Calculated results with some random noise added

polar orthorhombic HfO2, Ti_Hf-O_i complex by approximate HSE06 → binding energy (positive if they attract) (Ti_Hf(-2) + O_i(-2) → Ti_Hf–O_i(-4)) -0.57 eV